Approximate values: calculated results with some random noise added.

For Al- or In-site Mg at the In0.5Al0.5As-on-InP(001) interface (1.43×10¹⁴ per cm²), the E_seg (relative to bulk In0.5Al0.5As) at the approximate HSE06 level of theory is about -0.04 eV.
According to approximate HSE06 + SOC, the segregation energy E_seg from the bulk for the Si/amorphous Ti0.50Si0.50 interface (sample 19) with In in place of Si at site 4 of layer 2 (neighboring atoms: 1 Ti and 4 Si) equals about -1.39 eV.
We report the approximate r2SCAN E(0/+) - E_VBM for Cu on Zn's site next to interstitial H in wurtzite ZnO (P63mc) as 0.56 eV.
The value we adopt for the approximate r2SCAN E_f^vac of vacancy-assisted diffusion of substitutional Ni on Ru sites in Ru is 2.65 eV.
For the Ga–Ge complex (Ga_Si–Ge_Si) in α-quartz SiO2, the binding energy E_b for neutral defects (energy cost of separating the pair) expected from approximate HSE06 is -0.05 eV.
Applied to vacancy-assisted diffusion of substitutional Sn on Zn sites in ZnO (neutral charge state), approximate r2SCAN gives the ΔE_m for migration in the (0 0 1) plane as 1.29 eV.
Turning to Si hopping between interstitial positions in θ-Al2O3 (C2/m, No. 12, 4+ charge state) (remark: In r2SCAN a form with the displaced host atom further from the guest, or the host further rearranged, lies up to 0.2 eV below the lowest compact form), the approximate r2SCAN (1 0 0) in-plane migration barrier (upper bound) amounts to about 2.4 eV.
